CaRh2Al9 [I41/amd]; ML-r²SCAN; plasma frequency: 2.7 eV